Estimated by a model fitted to DFT

Formula, Method, Separation work [J m-2]
I4mm Pb2ZrTiO6(110) [perovskite (100)] on I-42m Cu2CdGeSe4(001), ML-predicted r2SCAN+rVV10, 0.8